Rough figures, taken from calculations and perturbed at random.

For reference, the approximate r²SCAN upper limit of the migration energy for three-dimensional diffusion for F diffusing interstitially in Ga2O3 (gallium oxide) (C2/m, β-phase, q = +1) (remark: The lowest form's or the saddle's largest moves, in the smaller cell and then in HSE06, add up to over 0.8 Å, so HSE06's value is less sure; At the highest saddle the closed shell isn't the lowest electronic state) is about 2.72 eV.
If approximate HSE is used for Hf diffusing interstitially in YOF (yttrium oxyfluoride) (R-3m, rhombohedral, q = +2, unpaired electrons: 2) (remark: If the spin changes on the way, to 0 unpaired electrons, the barrier in r2SCAN could be as low as 3.91 eV), the resulting (0 0 1) in-plane migration barrier is about 4.1 eV.
Note that the approximate r2SCAN+rVV10 with HSE06 band edges conduction band offset (LaRhO3 relative to BiFeO3) for the LaRhO3(100)/BiFeO3(11-20) heterojunction is about -0.3 eV.
Next is a Mg substitutional on Al adjacent to a C substitutional on N in 2H-aluminum nitride, where approximate HSE puts the Eb (neutral defects, positive if bound) at 0.96 eV.
Approximate r²SCAN E(0/-1) - E_VBM for F on O's site next to Si on Y's site in cubic Y2O3 (Ia-3): 3.7 eV.
As for a N substitutional on O adjacent to a F substitutional on O in theta-alumina, the E(+1/0) - E_VBM with approximate PBE0 comes out at about 2.37 eV.
The approximate r2SCAN (VASP, unrelaxed, k points: 2) energy change on segregation from the bulk for the Ga-on-Si substitution with 6 Ti and 3 Si neighbours in the film of the a-Ti0.50Si0.50-on-Si contact (site 5, sample 2) is about 0.00 eV.
Using approximate r²SCAN, we find that the monovacancy formation energy for vacancy-mediated In diffusion on the Au sublattice in Au (gold) (Fm-3m, fcc) is 0.3 eV.
With exchange and correlation described by approximate HSE, the Eb ((Be(Si)–Be(Si))⁻² from Be(Si)⁻¹ + Be(Si)⁻¹, positive if bound) for a Be substitutional on Si adjacent to a Be substitutional on Si in 4H-silicon carbide (remark: Be_Si–Be_Si can rearrange into a lower defect) is about -0.5 eV.
Approximate r²SCAN predicts the metastable E(+1/0) - E_VBM for N on O's site next to a vacancy of Al in rhombohedral LaAlO3 (R-3c) to be about 1.90 eV.
Based on approximate r²SCAN, the activation energy for diffusion for Re migration by the vacancy mechanism in Rh (Fm-3m, fcc, on Rh's site, paired with a vacancy of Rh) is estimated at 4.57 eV.
The predicted vacancy–solute binding energy (positive values indicate attraction) for vacancy-mediated Cr diffusion on the Ru sublattice in Ru (ruthenium) (P63/mmc, hcp), using approximate r²SCAN, is -0.01 eV.
According to approximate HSE, the Eb (neutral defects, positive if bound) for an interstitial H atom adjacent to a B substitutional on Ga in zinc blende gallium arsenide (F-43m) equals 1.05 eV.
Turning to boron occupying the gallium site at the boundary between the InAs layer and the underlying GaSb(001) (1.33×10¹⁴/cm²), the approximate HSE change in band lineup (InAs minus GaSb) amounts to about -0.02 eV.
